antimony-tellurium-selenium glass (23 at.% Sb, 52 at.% Te and 25 at.% Se) was studied in ML-DFT-HSE06 (remark: a learned potential made the glass), where its estimated gap without tail states equals 1.21 eV.
A neutral molybdenum vacancy in Mo3Ag (R-3m) (Mo-rich) was studied in ML-DFT-r2SCAN, where its defect formation energy equals 2.43 eV.
Within ML-r²SCAN+rVV10 with HSE06 band edges, Ia-3 Y2O3(110) on P42/mnm MnF2(100) is found to have a valence offset (film less substrate) of -0.49 eV.
Within ML-r²SCAN+rVV10 with HSE06 band edges, Ag(001) on CaZrO3(001) (orthorhombic perovskite type) is found to have an electron barrier of 2.01 eV.
Within ML-DFT-r2SCAN, ScCo4CuAu2 (P4/mmm) is found to have a plasma frequency of 4.28 eV.
Cu2Ca2SiS5 (Fddd) was studied in ML-r²SCAN and PBEsol+U, where its electronic permittivity equals 6.68.
Within ML-DFT-HSE06, Rb2CuBr3Cl (Immm) is found to have an estimated band gap of 1.23 eV.
Within ML-r²SCAN with HSE06 band edges, a silver-on-tin substitution in Sn2Ba3 (P4_32_12) (at the defect's most favorable μ limit) (remark: further charges may be stable) is found to have a formation energy with Fermi level in mid gap of 0.87 eV.
Within ML-r²SCAN0, FeNpO4 (P21/c) is found to have an electronic permittivity of 5.15.
Within ML-DFT-r2SCAN, Sr6Sb5S3N3 (Cm) is found to have a shear modulus of 19.6 GPa.
Within ML-r²SCAN+rVV10, Pt at infinite dilution in P (R-3m) is found to have a heat of solution from its element of 0.09 eV.
Within ML-r²SCAN+rVV10, Ba-La-O glass (cation ratio Ba:La = 67:33) (remark: a learned potential made the glass) is found to have a density of 5.62 g/cm³.